Machine-learning estimates, not calculations

| compound | symmetry | case | method | result |
|---|---|---|---|---|
| 4H-SiC | P63mc | Ni on C's site next to a vacancy of C | ML-estimated HSE06 | complex binding energy (neutral defects, positive if bound) 2.75 eV |
| alpha-quartz SiO2 | P3221 | vacancy of Si next to interstitial vanadium (V, which isn't a vacancy) | surrogate HSE06 | complex binding energy (neutral defects, positive if bound) 7.43 eV |
| HfO2 | P21/c | N migration by the vacancy mechanism, monoclinic, on O's site, paired with a vacancy of O, charge +1 | ML-predicted r²SCAN | migration barrier 2.27 eV |
| wurtzite AlN | P6_3mc, no. 186 | defect pair of C incorporated on the N sublattice and Zn incorporated on the Al sublattice | surrogate HSE06 | complex binding energy (neutral defects, positive if bound) 1.06 eV |